Machine-learning estimates, not calculations

compound, symmetry, case, theory, remark, result
m-zirconia, -, complex formed by hydrogen in an interstitial position and lithium in an interstitial position, ML-predicted HSE06 hybrid DFT, -, binding energy (isolated defects minus complex) for Fermi level at the host's own trapped hole's level -0.04 eV
CuAu-type InGaAs₂, -, "complex formed by a missing gallium atom and iron in an interstitial position, ordered alloy", estimated HSE06 hybrid DFT, shallow levels aren't counted, double acceptor level (-2/-1) above Ev 0.52 eV
HfSiO₄ (hafnium silicate), I4₁/amd, "diffusion of interstitial antimony, zircon-type, q = +5", surrogate r2SCAN meta-GGA, -, migration barrier 1.93 eV
2H-WSe2, P63/mmc, P on Se's site next to Sb on W's site, ML-estimated HSE06 hybrid DFT, shallow levels aren't counted, acceptor level (-1/0) above Ev 0.22 eV
GaN (gallium nitride), -, complex formed by substitutional cadmium on the gallium site and nickel in an interstitial position, surrogate HSE06 hybrid DFT, -, binding energy (isolated defects minus complex) for neutral defects 2.26 eV
rhombohedral LaAlO3, R-3c, Ge on La's site next to Ti on La's site, surrogate HSE06 hybrid DFT, shallow levels aren't counted, transition level (-1/+1) above Ev 3.47 eV
α-quartz silica, -, complex formed by substitutional yttrium on the silicon site and fluorine in an interstitial position, ML-HSE06 hybrid DFT, shallow levels aren't counted, double donor level (+1/+2) below Ec 7.71 eV
AlN (aluminum nitride), -, complex formed by substitutional arsenic on the nitrogen site and substitutional cadmium on the aluminum site, ML-estimated HSE06 hybrid DFT, -, binding energy (isolated defects minus complex) for (As_N–Cd_Al) (q = +1) from As_N (q = +1) + Cd_Al (q = 0) 1.6 eV
Si (silicon), -, complex formed by sodium in an interstitial position and sodium in an interstitial position, ML-estimated HSE06 hybrid DFT, -, binding energy (isolated defects minus complex) for (Naᵢ–Naᵢ) (q = 0) from Naᵢ (q = +1) + Naᵢ (q = +1) + 2 e⁻ -0.03 eV
HfO₂ (hafnium oxide), P2₁/c, "diffusion of interstitial chromium, monoclinic, q = 0", estimated r2SCAN meta-GGA, -, migration barrier 2.61 eV
MgO, Fm-3m, Se on O's site next to Y on Mg's site, ML-HSE06 hybrid DFT, shallow levels aren't counted, acceptor level (-1/0) above Ev 6.42 eV
SnO₂ (tin dioxide), P4₂/mnm, "yttrium–vacancy pair moving on the tin sublattice, rutile, q = -5", estimated r2SCAN meta-GGA, -, migration barrier 2.74 eV
GeO₂ (germanium dioxide), P4₂/mnm, "diffusion of interstitial cobalt, rutile, q = +1", ML-predicted HSE06 hybrid DFT, -, migration barrier 0.49 eV
Cu₂O (cuprous oxide), Pn3̄m, complex formed by substitutional barium on the copper site and substitutional gallium on the copper site, ML-predicted HSE06 hybrid DFT, shallow levels aren't counted, double donor level (+1/+2) above Ev 0.75 eV
zinc-blende SiGe, F4̄3m, "complex formed by substitutional carbon on the silicon site and substitutional niobium on the germanium site, ordered alloy", ML-HSE06 hybrid DFT, -, binding energy (isolated defects minus complex) for neutral defects 0.53 eV
Y₂O₃ (yttrium oxide), Ia3̄, "diffusion of interstitial germanium, bixbyite, q = +2", surrogate r2SCAN meta-GGA, -, migration barrier 1.5 eV